Calculated results with some random noise added

approximate r²SCAN predicts that Si_{i} diffusion in polar orthorhombic hafnium oxide (No. 29) (+4 charge state) has a migration barrier height along [0 0 1] of 1.74 eV.